# Output of a DFT surrogate for real and hypothetical materials (not calculations)

ML-r2SCAN+U run on MgTi5Mn4O18 in Cmc21, #36 finished: shear modulus = 70 GPa
ML-DFT-r2SCAN run on Pa2MgSiPo3Se in Pc, #7 finished: shear modulus = 24 GPa
ML-r2SCAN+rVV10 run on ZnBe3Se4 in P3m1, #156 finished: shear modulus = 46 GPa
ML-r2SCAN+rVV10 run on C8H5F3N2 in P32, #145 finished: shear modulus = 5 GPa
ML-DFT-r2SCAN run on Sr7ThTa4O17 in I-43m, #217 finished: shear modulus = 60 GPa
ML-DFT-r2SCAN run on Fe3Ru4Al8 in R-3m finished: shear modulus = 94 GPa
ML-DFT-r2SCAN run on CsNa2Al3Cd6Te12 in P21/m finished: shear modulus = 11 GPa
ML-r2SCAN+rVV10 run on K2ScGaSe2O2 in C2/c, #15 finished: shear modulus = 24 GPa